Q: What does ML-r2SCAN+rVV10 give for Pb(111) on Li2CO3(001) (zabuyelite structure) (remark: this method failed a lab check)?
A: The work of separation W_sep is 0.29 J/m^2.

Task: estimate the ML-r2SCAN with HSE06's shift result for 81Al2O3-19Bi2O3 glass (mol%) (remark: a learned potential made the glass; this method failed a lab check).
Answer: predicted optical band gap (Tauc) 4.30 eV

Q: What does ML-r2SCAN meta-GGA give for a dilute solid solution of sulfur in cubic tin (Fm-3m)?
A: The solution energy relative to the elemental solute is 0.14 eV.

Task: estimate the ML-HSE06 hybrid DFT result for InGaVF6 (P312).
Answer: electronic contribution to the dielectric constant 2.42

Task: estimate the ML-r2SCAN meta-GGA result for amorphous Ta36Al33Si24Sc7 oxide (remark: a learned potential made the glass).
Answer: formation energy -3.04 eV/atom

Task: estimate the ML-r2SCAN+rVV10 with HSE06 band edges result for a Sn (100)/antifluorite-type Na2O (111) stack.
Answer: n-type Schottky barrier 2.13 eV

Task: estimate the ML-r2SCAN+rVV10 result for tetragonal NbOICl2 (P4_2/n).
Answer: hole effective mass mp* 2.31 m₀

Task: estimate the ML-r2SCAN meta-GGA result for rhombohedral Pu2H4Se (R-3m).
Answer: electronic part of the relative permittivity at the r²SCAN level 8.4

Task: estimate the ML-r2SCAN+rVV10 result for Cu3Au(111) on Sc-ended ScB2(11−21) (aluminium diboride structure) (remark: this method failed a lab check).
Answer: work of separation W_sep 2.46 J/m^2

Task: estimate the ML-HSE06 hybrid DFT result for a hexagonal In2BP3O12(11-20) slab (P6_3/m) (from the bulk band edges).
Answer: IP 10.07 eV

Q: What does ML-HSE06 hybrid DFT give for Cl on O's site in ZnIn2O4 (Fd-3m) (remark: further charges may be stable)?
A: The (+/0) thermodynamic transition level above the valence band edge is 2.92 eV.

Q: What does ML-r2SCAN meta-GGA give for orthorhombic ScPd3Ga (Cmcm)?
A: The predicted band-gap energy is 0.00 eV.

Task: estimate the ML-r2SCAN meta-GGA result for MgHfAu6 (C2/m).
Answer: ωp 4.86 eV

Task: estimate the ML-r2SCAN+rVV10 with HSE06 band edges result for P-3m1 SrMg2N2(0001) on Fd-3m MgAl2O4(111).
Answer: valence band discontinuity ΔEv (positive if higher in SrMg2N2) 3.21 eV

Q: What does ML-HSE06 + spin-orbit coupling give for the In0.75Ga0.25As0.4375P0.5625/In0.125Al0.375Ga0.5As heterojunction on a (001) InP substrate (remark: this method failed a lab check)?
A: The conduction band discontinuity ΔEc (positive if higher in In0.125Al0.375Ga0.5As) is 0.37 eV.

Q: What does ML-r2SCAN meta-GGA give for orthorhombic Ba3ZrSc2H6O5 (Ama2)?
A: The electron effective mass m* is 1.28 m₀.

Task: estimate the ML-r2SCAN with HSE06's shift result for 89SiO2-11ZnO glass (mol%) (remark: a learned potential made the glass; this method failed a lab check).
Answer: predicted optical band gap (Tauc) 5.95 eV

Q: What does ML-r2SCAN+rVV10 with HSE06 band edges give for 1L α-In2Se3 (tetrahedral In down) supported on IrTe2 (remark: this method failed a lab check)?
A: The n-type Schottky barrier is 0.96 eV.

Q: What does ML-RPBE give for a hexagonal Y7Ag3(10-10) slab (P6_3mc)?
A: The ΔE_COOH* (RPBE) is -2.79 eV.

Task: estimate the ML-r2SCAN+rVV10 with HSE06 band edges result for a tetragonal Mo3B2 (100)/tetragonal Ag4SiO4 (111) stack (remark: this method failed a lab check).
Answer: n-type Schottky barrier 0.51 eV

Q: What does ML-r2SCAN+rVV10 give for triclinic Ni24Ge7S6 (P1)?
A: The predicted band-gap energy is 0.00 eV.

Q: What does ML-r2SCAN meta-GGA give for amorphous Si74Al21Mg5 oxide (remark: a learned potential made the glass)?
A: The static relative permittivity is 4.60.

Task: estimate the ML-r2SCAN+rVV10 result for rhombohedral Ca2Hf7O16 (R-3).
Answer: electron effective mass m* 3.4 m₀

Task: estimate the ML-r2SCAN+rVV10 result for monoclinic VAu3P2 (Cm).
Answer: predicted band-gap energy 0.00 eV

Task: estimate the ML-r2SCAN+rVV10 result for trigonal C8Br5F3O2 (P3_2).
Answer: electron effective mass m* 4.0 m₀

Task: estimate the ML-r2SCAN meta-GGA result for C16H28N2O5 (P1).
Answer: shear modulus G 5.5 GPa

Q: What does ML-r2SCAN meta-GGA give for ZnNbO3F (P-1) (remark: without LO-TO splitting)?
A: The highest-frequency Γ mode without LO–TO splitting is 929 cm⁻¹.

Task: estimate the ML-r2SCAN meta-GGA result for Si0.74Ta0.26O1.768N0.241 glass (remark: a learned potential made the glass).
Answer: predicted band gap Eg including band-tail states 2.89 eV

Task: estimate the ML-r2SCAN meta-GGA result for Mo60Ta19Si21 glass (remark: a learned potential made the glass).
Answer: formation energy -0.02 eV/atom

Task: estimate the ML-RPBE result for the (100) surface of Sr6Mg23 (Fm-3m).
Answer: E_ads(H) from RPBE -0.43 eV

Task: estimate the ML-r2SCAN with HSE06's shift result for As27Ca10S49F14 glass (remark: a learned potential made the glass; this method failed a lab check).
Answer: predicted optical band gap (Tauc) 2.46 eV

Task: estimate the ML-r2SCAN with HSE06 band edges result for a N_{O} center in triclinic Bi25GaO39 (P1) (Δμ at the growth limit of lowest defect ΔHf) (remark: further charges may be stable).
Answer: defect formation energy at mid-gap 2.65 eV